Estimates from a network trained on simulations for materials that may not exist (not calculations):

Formula, Space group, Case, Method, Result
tetragonal Ba₂CoO₄, "I4/mmm, #139", (110) facet, ML-DFT-r2SCAN, adsorption energy of H by r2SCAN -1.80 eV
ZrAu2Zn, Pmmn, (100) surface, ML-RPBE, adsorption energy of H by RPBE -0.14 eV
hexagonal CdY₂O₄, "P6₃/mmc, #194", (0001) facet, an ML model of the study of adsorption in HSE06 (starting from r2SCAN's structures), adsorption energy of F by HSE06 1.52 eV
SiNiGa5, P4/mmm, (112) surface, ML-DFT-r2SCAN, adsorption energy of N by r2SCAN 0.01 eV
monoclinic Cu₂MoO₄, "C2, #5", (201̄) facet, ML-RPBE, adsorption energy of COOH by RPBE -0.09 eV
Mg5TiNb2PdRh2, P4mm, (001) surface, ML-RPBE, adsorption energy of CO by RPBE -0.70 eV
hexagonal ZrMnNi₆, "P6₃/mmc, #194", (0001) facet, ML-DFT-r2SCAN, adsorption energy of H by r2SCAN -0.89 eV
SrPd2Pb, Pmma, (001) surface, ML-RPBE, adsorption energy of N by RPBE 1.44 eV
tetragonal tungsten dioxide, "P4₂/mnm, #136", (110) facet, ML-RPBE, adsorption energy of OH by RPBE -1.49 eV
tetragonal CuIn₃Sb₂Se₂, "P4̄m2, #115", (114) facet, an ML model of the study of adsorption in HSE06+D4 (starting from r2SCAN+rVV10's structures), adsorption energy of O by HSE06+D4 1.27 eV
hexagonal GaHf₄N₃, "P6₃/mmc, #194", (101̄0) facet, an ML model of the study of adsorption in HSE06+D4 (starting from r2SCAN's structures), adsorption energy of H by HSE06+D4 -0.79 eV
orthorhombic La₂MgRh₂, "Immm, #71", (001) facet, an ML model of the study of adsorption in HSE06 (starting from r2SCAN's structures), adsorption energy of S by HSE06 -2.92 eV
Al, Fm-3m, (100) surface, ML-DFT-r2SCAN, adsorption energy of H2O by r2SCAN -0.43 eV
Fe2AlSi2, P4/mmm, (001) surface, ML-RPBE, adsorption energy of CO by RPBE -1.15 eV
hexagonal Fe₅N, "P6̄m2, #187", (101̄0) facet, an ML model of the study of adsorption in HSE06+D4 (starting from r2SCAN's structures), adsorption energy of CO by HSE06+D4 -2.11 eV
CaNiGa3, Cmcm, (010) surface, an ML model of the study of adsorption in HSE06 (starting from r2SCAN+rVV10's structures), adsorption energy of HCOO by HSE06 -2.43 eV